Machine-learning estimates, not calculations

surrogate HSE06 run on hafnon (HfSiO4), Al_Hf-C_Si pair finished: energy released by the reaction Al_Hf(-1) + C_Si(+1) → Al_Hf–C_Si(0) = 0.9 eV
ML-r2SCAN run on GeO2, +1 state of the I_O-V_O pair, α-quartz finished: long-range migration barrier = 3.42 eV